Predictions of a model fitted to DFT:

crystal, symmetry, theory, hole effective mass along c [mₑ]
Li₂MgCl₄, Pbam, ML-r2SCAN, 2.89
In₂AlCl₄, Pbam, ML-r2SCAN+U+rVV10, 0.68
Na₉SrAg₄TeBr₁₃, R3̄, ML-r2SCAN+rVV10, 3.0
LiHgZn2BS5, P1, ML-r2SCAN+rVV10, 1.49
Y₆Nb₄Te₃Se₆O₁₀, P1̄, ML-r2SCAN, 2.63
Na₂PdO₂, Immm, ML-r2SCAN, 6.2
SrRu(PO₄)₂, P3̄, ML-r2SCAN+U, 8.2
Y₂ZnTiO₆, I4mm, ML-r2SCAN, 2.69